According to ML-r2SCAN+rVV10, quasi-harmonic to first order, monoclinic Sr₂MnTe₃ (space group C2/c) has an average linear CTE at 300 K (r2SCAN) of 15.8 ppm/°C.